Estimates, from a fitted model

Columns: ML-estimated band gap [eV]; ML-estimated room-temperature thermal conductivity [W/(cm K)]; ML-estimated highest phonon frequency ω_max [cm⁻¹]; ML-estimated Young's modulus [GPa]; ML-estimated linear thermal expansion coefficient [10⁻⁶ K⁻¹]
CdO0.6F0.4 2.75 0.0362 380 95 15.3
K<sub>6</sub>Ga<sub>2</sub>NiCl<sub>14</sub> 3.50 0.0086 350 20.5 30.0
Cs<sub>2</sub>SnI<sub>5.05</sub>Cl<sub>0.95</sub> 1.45 0.00385 210 12.9 40.9
Pr<sub>0.931</sub>Ce<sub>0.049</sub>Sb<sub>0.81</sub>Te<sub>1.21</sub> 0.40 0.059 170 79 14.9
CuBaS<sub>2</sub>O<sub>6</sub> 3.07 0.0185 1100 48.1 15.9
Cd<sub>0.98</sub>Zn<sub>0.02</sub>Te 1.51 0.0374 160 38.4 5.2
HoCoS<sub>3</sub> 0.69 0.0236 360 117 12.3
Mo<sub>0.05</sub>W<sub>0.95</sub>S<sub>2</sub> 2.08 0.98 450 103 7.0
ZnMo<sub>0.6</sub>W<sub>0.4</sub>O<sub>3</sub> [No. 55] 1.45 0.0373 800 181 8.1
Cs<sub>2</sub>Ag<sub>0.4</sub>Na<sub>0.6</sub>LuCl<sub>6</sub> 5.75 0.0051 310 28.6 29.8
B0.6Al0.4As 1.72 0.74 660 175 4.4
BaBiO<sub>2</sub>F 3.43 0.0130 600 64 15.1
S<sub>0.85</sub>N<sub>0.15</sub>H<sub>6</sub>C<sub>5</sub>O<sub>6</sub> 3.53 0.0228 3300 16.4 28.2
Ce<sub>2</sub>K<sub>0.05</sub>Ag<sub>5.95</sub>O<sub>19</sub> 1.55 0.0311 820 66 15.2
LiSn<sub>2</sub>Sb<sub>3</sub> 0.25 0.091 270 42.8 13.8
MoAl<sub>0.001</sub>S<sub>1.999</sub> 1.83 0.85 460 96 7.7